Estimates for ideal, clean interfaces

* Nb3Si2(100) on LaZn(110): ML-predicted r2SCAN+rVV10 W_sep 2.87 J/m²